This document contains no calculations or measurements, only machine-learned estimates of what each named method would give. Some random noise has been added.

If ML-estimated r2SCAN meta-GGA is used for a single H interstitial at the Si(001) face beneath a layer of ScNiSi (relaxed from COD 1523283) (remark: an idealized interface), the resulting dopant segregation energy is about -0.62 eV.
At the ML-estimated r2SCAN meta-GGA level, the best-site segregation energy (interface minus semiconductor interior) for Mg on a host lattice site at the Lu3Si5/Ge(111) interface (remark: an idealized interface) is -2.4 eV.
Within the ML-estimated r2SCAN meta-GGA approximation, the dopant segregation energy for one Li atom in an interstitial position at the interface between Bi (arsenic type) and Ge(111) (remark: an idealized interface) takes the value about -0.76 eV.
Property: segregation energy (minimum dopant energy over interface sites minus its energy within the semiconductor); system: NbIr3 on Ge(110) with a single Mg atom replacing Ge at the interface (remark: an idealized interface); ML-estimated r2SCAN meta-GGA value: -2.5 eV.
The table lists the ML-estimated r2SCAN meta-GGA segregation energy (dopant energy at the best interface site minus that inside the semiconductor) for Ru at an interstitial site at the interface that Si(111) forms with Pd (fcc) (remark: an idealized interface) as -2.1 eV.
Here the interface segregation energy (referenced to the dopant inside the semiconductor, negative if the best interface site attracts it) for an interstitial Ru atom at the interface that Ge(111) forms with Ni3Si (remark: an idealized interface) is given by ML-estimated r2SCAN meta-GGA as -3.01 eV.
For the solute segregation energy (energy with the dopant at its preferred interface site less that with it in the semiconductor) for an interface between amorphous HfO1.22N0.52 and SiGe(001) containing the Cr interstitial (remark: an idealized interface; a learned potential made the glass), the ML-estimated r2SCAN meta-GGA value is -1.2 eV.
Entry for an interstitial Mo atom at the buried interface of Hf3Si2 (U3Si2 type)-covered Si(001) (remark: an idealized interface): ML-estimated r2SCAN meta-GGA interfacial segregation energy = about -2.4 eV.
The segregation energy per atom (most stable interface position minus a position inside the semiconductor) that ML-estimated r2SCAN meta-GGA assigns to a single Sb atom replacing Si at the interface between Er2Pt and Si(001) (remark: an idealized interface) is about -1.1 eV.
